Calculated results with some random noise added

Task: estimate the approximate HSE06 result for F on O's site next to interstitial O in β-Ga2O3 (C2/m) (remark: the host may rearrange around F_O–O_i(+2)).
Answer: pair binding energy for (F_O-O_i)[2+] formed from F_O[+] + O_i[+] (energy released on pairing) -0.18 eV